# ML estimates

* Y2CoSi2 (C2/m): ML-DFT (r2SCAN) elastic constant (C66) 80.3 GPa